Estimates for ideal, clean interfaces

Rh(111)/4H-structured SiC(11−20) stack / ML-estimated r²SCAN+rVV10 (remark: this method failed its lab check) / work of separation 3.84 J/m²
I41/amd WB(001) on R-3 BiI3(0001) / ML-estimated r²SCAN+rVV10 (remark: this method failed a lab check: work of separation) / work of separation 0.37 J/m²
Pd(001)/NaF(001) stack / ML-estimated r²SCAN+rVV10 (remark: this method failed a lab check: a work of adhesion's change between two substrates) / work of separation 0.46 J/m²
VFeSb(110) [F-43m]/SrGd2O4(001) [Pnma] interface / ML-estimated r²SCAN+rVV10 / work of separation 1.57 J/m²